Output of a DFT surrogate for real and hypothetical materials (not first-principles results).

We ran ML-r2SCAN on Y3PdO6 (R-3) and found that its predicted gap slope with log volume is 0.74 eV.

We ran ML-r2SCAN+rVV10 on Se26H22N4O2 (P-1) and found that its predicted gap slope with log volume is 1.14 eV.

We ran ML-r2SCAN on Ta2LaCsO7 (P4/mmm) and found that its predicted gap slope with log volume is -0.42 eV.

When CsInO8As2 (P21/c) is calculated with ML-r2SCAN+U, the predicted gap slope with log volume is -1.38 eV.